AlN (10$\bar{1}$0) (P6$_3$mc) covered by FeAl$_6$ (100) (Cmcm), coincidence cell 2; ML-r2SCAN+rVV10 with HSE06 band edges (remark: this method failed a lab check); Schottky barrier height for holes 3.26 eV
GaP (100) (F$\bar{4}$3m) covered by LiZn (100) (Fd$\bar{3}$m), coincidence cell 2; ML-r2SCAN+rVV10 with HSE06 band edges (remark: this method failed a lab check); Schottky barrier height for holes 0.94 eV
P63/mmc Ti(0001) on R-3m GeSb2Te4(0001); ML-r2SCAN+rVV10 with HSE06 band edges (remark: this method failed a lab check); Schottky barrier height for holes 0.34 eV
Pm-3m NiAl(110) on Fm-3m BaTe(100); ML-r2SCAN+rVV10 with HSE06 band edges (remark: this method failed a lab check); Schottky barrier height for holes 1.36 eV
Ca$_5$P$_3$O$_{12}$F (0001) (P6$_3$/m) covered by Ta$_2$C (0001) (P$\bar{3}$m1); ML-r2SCAN+rVV10 with HSE06 band edges (remark: this method failed a lab check); Schottky barrier height for holes 4.68 eV
Im-3m Na(111) on R-3m B6As(01-12); ML-r2SCAN+rVV10 with HSE06 band edges (remark: this method failed a lab check); Schottky barrier height for holes 2.02 eV
BaMoO$_4$ (001) (I4$_1$/a) covered by Mo$_2$N (001) (I4$_1$/amd); ML-r2SCAN+rVV10 with HSE06 band edges (remark: this method failed a lab check); Schottky barrier height for holes 4.65 eV
CdBr$_2$ (0001) (P6$_3$mc) [4H polytype] covered by Sr$_2$Ru$_3$O$_{10}$ (110) (C2/m), coincidence cell 2; ML-r2SCAN+rVV10 with HSE06 band edges (remark: this method failed a lab check); Schottky barrier height for holes 2.63 eV
Si$_3$Ge (112) (P$\bar{4}$m2) [diamond structure (110)] covered by HfSiS (001) (P4/nmm); ML-r2SCAN+rVV10 with HSE06 band edges (remark: this method failed a lab check); Schottky barrier height for holes 0.34 eV
Sr$_2$Si (001) (Pnma) covered by Cu (111) (Fm$\bar{3}$m); ML-r2SCAN+rVV10 with HSE06 band edges (remark: this method failed a lab check); Schottky barrier height for holes 0.41 eV
BaSnO$_3$ (100) (Pm$\bar{3}$m) covered by Ta (100) (Im$\bar{3}$m); ML-r2SCAN+rVV10 with HSE06 band edges (remark: this method failed a lab check); Schottky barrier height for holes 3.31 eV
Nd$_2$S$_3$ (0001) (R$\bar{3}$m) covered by TiSi$_2$ (010) (Cmcm); ML-r2SCAN+rVV10 with HSE06 band edges (remark: this method failed a lab check; 4f levels left out); Schottky barrier height for holes 2.24 eV